- glassy Si0.68Mg0.32O1.285N0.263: ML-r²SCAN (remark: a learned potential made the glass) ε(0) 6.7
- amorphous Hf87Y13 oxide: ML-r²SCAN (remark: a learned potential made the glass) ε(0) 19
- glassy Ga21Ge31Se34Te14: ML-r²SCAN (remark: a learned potential made the glass) ε(0) 19
- amorphous Hf54Zn24Ta22 oxide: ML-r²SCAN (remark: a learned potential made the glass) ε(0) 19
- glassy 64.4ZnO-13Ga2O3-22.6SiO2 (mol%): ML-r²SCAN (remark: a learned potential made the glass) ε(0) 10
- glassy Hf0.67Si0.33O1.556N0.296: ML-r²SCAN (remark: a learned potential made the glass) ε(0) 14
- glassy 54.9BaO-22Ta2O5-23.2HfO2 (mol%): ML-r²SCAN (remark: a learned potential made the glass) ε(0) 14
- glassy 79.5GeO2-20.5Al2O3 (mol%): ML-r²SCAN (remark: a learned potential made the glass) ε(0) 7.1